Machine-learning estimates, not calculations

ML-estimated HSE06 predicts that one H atom in an interstitial position paired with Fe on the Al sublattice at nearest-neighbour distance in wurtzite AlN (space group P63mc) (remark: shallow levels aren't counted) has a -1/-2 thermodynamic level (from VBM) of 4.19 eV.